Estimated by a model fitted to DFT

At the surrogate r2SCAN+rVV10 level, Pm-3m SrHg(111) on Cmcm ZrSi2(010) shows an ideal work of separation (W_sep) of 1.75 J m-2.
At the surrogate r2SCAN+rVV10 level, CaS(100) on top of LaCuOSe(102) shows an ideal work of separation (W_sep) of 1 J m-2.
At the surrogate r2SCAN+rVV10 level, Mo2GaC(10-10) on top of Ir(100) shows an ideal work of separation (W_sep) of 3.61 J m-2.
At the surrogate r2SCAN+rVV10 level, ZrGe(001) on top of Zr5Si3(0001) shows an ideal work of separation (W_sep) of 3.18 J m-2.
According to surrogate r2SCAN+rVV10, PrHg(100) on top of Xe(111) (remark: this method failed a lab check: work of separation) has an ideal work of separation (W_sep) of 0.38 J m-2.
According to surrogate r2SCAN+rVV10, Co2AlSi2(01-11) on top of ScPt3(111) has an ideal work of separation (W_sep) of 3.48 J m-2.
According to surrogate r2SCAN+rVV10, cubic TaN(100) on top of Cs2P3(111) (remark: this method failed a lab check: work of separation) has an ideal work of separation (W_sep) of 0.71 J m-2.
According to surrogate r2SCAN+rVV10, Au(111) on top of ZnCl2(010) (remark: this method failed a lab check: work of separation) has an ideal work of separation (W_sep) of 0.5 J m-2.
At the surrogate r2SCAN+rVV10 level, the Sb(0001)/N-terminated Ta2N(0001) interface (remark: this method has passed no lab check, and failed one on pairs that react) shows a separation work of 0.42 J m-2.
At the surrogate r2SCAN+rVV10 level, Ge(110) on top of LaOCl(001) shows an ideal work of separation (W_sep) of 0.19 J m-2.
According to surrogate r2SCAN+rVV10, Pm-3m PrMg(100) on Im-3m Na(100) has an ideal work of separation (W_sep) of 0.68 J m-2.
At the surrogate r2SCAN+rVV10 level, P-421c Pd4S(100) on Pm-3m TmMg(110) shows an ideal work of separation (W_sep) of 4.17 J m-2.